Machine-learning estimates, not calculations

| compound | space group | system | theory | result |
|---|---|---|---|---|
| β-Si3N4 | P63/m | Fe on Si's site next to interstitial vanadium (V, which isn't a vacancy) | ML-HSE06 | binding energy (positive if they attract) (Fermi level at mid-gap) 2.22 eV |
| romarchite (SnO) | - | S replacing O complexed with Nb replacing Sn | ML-HSE06 | binding energy (positive if they attract) (Nb_Sn(+1) + S_O(0) → Nb_Sn–S_O(+1)) 0.03 eV |
| wurtzite GaN | P63mc | C on Ga's site next to La on Ga's site | ML-HSE06 | binding energy (positive if they attract) (C_Ga(+1) + La_Ga(0) + e⁻ → C_Ga–La_Ga(0)) 1.04 eV |
| 4H-SiC | - | vanadium interstitial complexed with a Ni interstitial | ML-estimated HSE06 | binding energy (positive if they attract) (Ni_i(0) + vanadium_i(+2) → Ni_i–vanadium_i(+2)) 0.72 eV |
| BN | F-43m | S on N's site next to interstitial F | ML-HSE06 | binding energy (positive if they attract) (S_N(+1) + F_i(-1) → S_N–F_i(0)) 1.1 eV |
| zincblende GaAs | F4̄3m | Zn replacing Ga complexed with Sc replacing Ga | ML-HSE06 | binding energy (positive if they attract) (Fermi level at the valence band's top) 0.01 eV |
| theta-Al₂O₃ | - | N interstitial complexed with Ag replacing Al | estimated HSE06 | binding energy (positive if they attract) (Ag_Al(-2) + N_i(0) → Ag_Al–N_i(-2)) 0.36 eV |
| zincblende Si₀.₅Ge₀.₅ | - | N interstitial complexed with a H interstitial, ordered arrangement of the alloy atoms | ML-predicted HSE06 | binding energy (positive if they attract) (H_i(+1) + N_i(-1) → H_i–N_i(0)) 1.97 eV |
| monoclinic HfO₂ | P2₁/c | Nb replacing Hf complexed with C replacing Hf | estimated HSE06 | binding energy (positive if they attract) (C_Hf(+1) + Nb_Hf(+1) → C_Hf–Nb_Hf(+2)) 0.35 eV |
| monoclinic ZrO₂ | P2₁/c | Sn replacing Zr complexed with Ga replacing Zr | ML-estimated HSE06 | binding energy (positive if they attract) (Ga_Zr(-1) + Sn_Zr(0) → Ga_Zr–Sn_Zr(-1)) 0.17 eV |
| α-quartz SiO₂ | - | Ga replacing O complexed with Al replacing Si | surrogate HSE06 | binding energy (positive if they attract) (between neutral defects) 3.97 eV |
| monoclinic Ga₂O₃ | - | W replacing Ga complexed with Mo replacing Ga | ML-HSE06 | binding energy (positive if they attract) (Mo_Ga(+1) + W_Ga(+2) → Mo_Ga–W_Ga(+3)) -0.69 eV |
| ordered Hf₀.₅Zr₀.₅O₂ | Pc | Be interstitial complexed with Ga replacing Hf, ordered arrangement of the alloy atoms | estimated HSE06 | binding energy (positive if they attract) (Ga_Hf(0) + Be_i(+2) → Ga_Hf–Be_i(+2)) 0.64 eV |
| cubic InP | F4̄3m | vanadium interstitial complexed with Sc replacing In | ML-predicted HSE06 | binding energy (positive if they attract) (between neutral defects) 0.24 eV |
| wurtzite AlN | P6₃mc | Zr replacing Al complexed with Na replacing Al | ML-estimated HSE06 | binding energy (positive if they attract) (Na_Al(-1) + Zr_Al(+1) → Na_Al–Zr_Al(0)) 0.81 eV |
| diamond cubic Si | Fd-3m | Pd on Si's site next to interstitial Cr | ML-estimated HSE06 | binding energy (positive if they attract) (Fermi level at the conduction band's bottom) 1.35 eV |
| MgO | Fm-3m | In on Mg's site next to interstitial Mn | ML-estimated HSE06 | binding energy (positive if they attract) (In_Mg(+1) + Mn_i(+4) → In_Mg–Mn_i(+5)) -1.76 eV |
| cubic BAs | F-43m | Cl on As's site next to interstitial N | estimated HSE06 | binding energy (positive if they attract) (Cl_As(+1) + N_i(-1) → Cl_As–N_i(0)) 1.88 eV |
| 2H-WS₂ | - | Li interstitial complexed with Si replacing W | ML-predicted HSE06 | binding energy (positive if they attract) (between neutral defects) 1.84 eV |
| antiferrodistortive TiSrO₃ | - | Sc replacing Ti complexed with Cd replacing Sr | surrogate HSE06 | binding energy (positive if they attract) (Cd_Sr(0) + Sc_Ti(-1) → Cd_Sr–Sc_Ti(-1)) -0.05 eV |
| anatase TiO2 | I41/amd | Ta on Ti's site next to W on Ti's site | ML-estimated HSE06 | binding energy (positive if they attract) (Ta_Ti(+1) + W_Ti(+1) → Ta_Ti–W_Ti(+2)) -0.09 eV |
| C | Fd-3m | O on C's site next to interstitial K | ML-predicted HSE06 | binding energy (positive if they attract) (between neutral defects) 4.63 eV |
| c-In₂O₃ | - | Mg replacing In complexed with Cl replacing O | ML-HSE06 | binding energy (positive if they attract) (Cl_O(+1) + Mg_In(-1) → Cl_O–Mg_In(0)) 0.85 eV |
| fluorite CaF₂ | - | H interstitial complexed with Ge replacing Ca | surrogate HSE06 | binding energy (positive if they attract) (Ge_Ca(-2) + H_i(-1) → Ge_Ca–H_i(-3)) 0.39 eV |